At the ML-r²SCAN+rVV10 level, Pm-3m Ca3BiN(110) on Pna21 ZnGeN2(010) shows an interface dipole of -2.8 eV.